# Properties predicted by machine learning for possibly hypothetical materials (not calculations)

an ML model of the study of adsorption in HSE06+D4 (starting from r2SCAN's structures) run on rhombohedral AgCuZn2 (R-3m), (0001) face finished: adsorption energy ΔE_H calculated with HSE06+D4 = 0.23 eV
ML-r2SCAN with HSE06 band edges run on tetragonal N2SnZn (I-42d), point defect Li_Zn (remark: further charges may be stable) finished: acceptor ionization energy (-1/0) = 0.04 eV
ML-HSE06 with spin–orbit coupling run on junction between GaAsP (56.25% P) and In0.3125Al0.5Ga0.1875As0.625P0.375, (110) orientation, at the in-plane lattice constant of GaAs (remark: this method failed a lab check) finished: valence band step from In0.3125Al0.5Ga0.1875As0.625P0.375 to GaAs0.4375P0.5625 = 0.16 eV
ML-r2SCAN+rVV10 with HSE06 band edges run on fcc Pt(111) contact on tetragonal PbClF(001), lattice match 2 (remark: this method failed a lab check) finished: electron barrier height = 1.52 eV
ML-DFT-r2SCAN run on orthorhombic Al5Ga5Pd6Zn4 (Pmma) finished: B0 = 121 GPa
ML-DFT-r2SCAN run on orthorhombic Cs6H18K2NaRb9 (Pmn21) finished: formation energy = -0.25 eV atom⁻¹
ML-r2SCAN+rVV10 run on rhombohedral Sr2NBr(10-14) on top of cubic CdTe(110) (remark: this method failed a lab check) finished: work of separation per unit area = 0.55 J/m²
ML-DFT-r2SCAN run on monoclinic Ge4PdPt2 (C2/m) finished: ħω_p = 4.83 eV
ML-r2SCAN+rVV10 run on Hf2Ti6ZnIn31Sb32 (P-43m) finished: B0 = 51.4 GPa
ML-DFT-r2SCAN run on triclinic Ag2GeSe4Sr (P-1) finished: εs = 15.1
ML-DFT-r2SCAN run on orthorhombic AuInReTi (Pmmm) finished: ħω_p = 4.47 eV
ML-DFT-HSE06 run on triclinic C8Eu7FeO28 (P1) finished: predicted band-gap energy = 0.49 eV
ML-DFT-r2SCAN run on rhombohedral Bi6NaZn (R-3) finished: formation energy = 0.01 eV atom⁻¹
ML-r2SCAN+rVV10 run on amorphous 38Bi2O3·27Ga2O3·24Ta2O5·11Nb2O5 (remark: a learned potential made the glass) finished: formation energy E_f = -2.20 eV atom⁻¹
ML-DFT-r2SCAN run on monoclinic Ag3CuF9Mg2 (C2/m) finished: electron effective mass m* = 13.1 m_e
ML-r2SCAN+rVV10 with HSE06 band edges run on cubic Li2S(110) on a hexagonal MoTe2(0001) substrate finished: valence band step from MoTe2 to Li2S = -0.90 eV